ML-r2SCAN+rVV10 predicts that monolayer antimonene on Zn(10-10) has a unrelaxed work of separation of 0.43 J/m².